Approximate values: calculated results with some random noise added.

Question: For an oxygen–hydrogen defect pair (O_i–H_i) in baddeleyite-type HfO2, what is the binding energy (positive if they attract) (between neutral defects) in approximate HSE06? Answer: 2.8 eV.
System: interstitial tin diffusion in Cd1 Te1 (F-43m, zinc-blende, charge state +2); functional: approximate HSE06; migration barrier (in all three dimensions): 1.28 eV.
Here the conduction offset (film less substrate) for rhombohedral RbLaSe2(10-14) on top of tetragonal InGaP2(112) [zincblende (110)] is given by approximate r²SCAN+rVV10 with HSE06 band edges as 0.23 eV.
The binding energy (positive if they attract) (Fe_Ga(0) + Li_Ga(0) → Fe_Ga–Li_Ga(0)) that approximate PBE0 assigns to a lithium–iron defect pair (Li_Ga–Fe_Ga) in β-Ga2O3 (C2/m) is 0.23 eV.
Checked the approximate r²SCAN+rVV10 with HSE06 band edges valence offset (film less substrate) for P63/mmc MnTe(10-12) on Amm2 BaTiO3(100) and got 3.70 eV.
